Machine-learning estimates for known or invented materials (not first-principles results):

a-AlBOxNy (Al:B = 69:31, O:N = 72:28)
functional: ML-DFT (r2SCAN)
remark: a learned potential made the glass
static relative permittivity: 7.7

RbGe15AuS19 in R-3m
functional: ML-DFT (r2SCAN)
r2SCAN high-frequency relative permittivity: 8.5

Ni(001) on Sr-ended SrVO3(001) (cubic perovskite structure)
functional: ML-r2SCAN+rVV10
remark: this method failed a lab check
work of interfacial separation per unit area: 1.36 J/m2

Al2MnSi in Fm-3m
functional: ML-DFT (r2SCAN)
direction-averaged coefficient of linear thermal expansion (CLTE) at 300 K: 14.8 ×10⁻⁶ K⁻¹

Zr4In2CO in P-3m1
functional: ML-DFT (PBEsol)
incompressibility: 131 GPa

Ni7As6O21 in R-3, As and Ni on each other's sites, charge: 0
functional: ML-DFT (r2SCAN)
antisite pair formation energy (nearby sites): 3.60 eV

Ag alloyed with Hf (T = 900 K)
functional: ML-DFT (r2SCAN)
Gibbs energy of GB segregation: -0.08 eV

MgMn4S6 in P-1
functional: ML-DFT (r2SCAN)
enthalpy of formation: -1.09 eV/atom